Surrogate-model predictions

Compound & Functional & W$_{sep}$ [J/m2] \\
\hline
B2 NdZn(110) on cubic LaNi$_{2}$(111) & ML-r2SCAN+rVV10 & 2.1 \\
D019 Ti$_{3}$Al(0001) on B2 SmRh(111) & ML-r2SCAN+rVV10 & 3.62 \\